Predictions of a model fitted to DFT for real and hypothetical materials

With ML-r2SCAN with spin–orbit coupling, we obtain for Tl4Ca2O7 in P2_1/c a magnitude of the valence-band spin splitting of 0.00 meV.